Approximate values from a learned model for possibly hypothetical materials (not calculations):

According to ML-r2SCAN meta-GGA, the (0001) surface of GaGe2S (space group R-3m) has an ionization energy of 5.1 eV.
According to ML-r2SCAN+U, a (110)-oriented Ca1 Fe1 O5 Sb1 surface (space group Pbam) has an ionization energy of 5.7 eV.
According to ML-r2SCAN meta-GGA, a (11-1)-oriented N3 Sc1 Sr1 Zr1 surface (space group P21/m) has an ionization energy of 3.1 eV.
At the ML-r2SCAN meta-GGA level, a (100)-oriented Ho1 Lu7 O32 Ta8 surface (space group C2) (remark: 4f levels left out) shows an ionization energy of 6.5 eV.
According to ML-r2SCAN meta-GGA, a (411)-oriented Cs2 K1 N9 surface (space group I4/mmm) has an ionization energy of 4.9 eV.
According to ML-r2SCAN meta-GGA, a (001)-oriented In2 Pb1 S4 surface (space group Pnma) has an ionization energy of 6.1 eV.
According to ML-r2SCAN+rVV10, a (02-21)-oriented Br1 I6 Li7 surface (space group R3) has an ionization energy of 6.6 eV.
According to ML-r2SCAN+rVV10, a (010)-oriented orthorhombic WF6 surface has an ionization energy of 10.3 eV.
According to ML-r2SCAN meta-GGA, a (001)-oriented Am2 O5 Sr2 surface (space group P21/c) has an ionization energy of 2.8 eV.
At the ML-r2SCAN meta-GGA level, a (001)-oriented Cd1 O4 S1 surface (space group I41/amd) shows an ionization energy of 8.0 eV.
According to ML-r2SCAN+rVV10, a (101)-oriented Ag1 B1 Cd2 S4 surface (space group I-42m) has an ionization energy of 5.9 eV.
According to ML-r2SCAN+rVV10, a (011)-oriented ordered Cs0.5Rb0.5SnAs surface (space group P1) has an ionization energy of 2.9 eV.